Surrogate-model predictions

compound  space group  system  method  migration enthalpy [eV]
ZnO  P63mc  Fe interstitial carrying total charge +2, wurtzite  ML-r2SCAN  0.67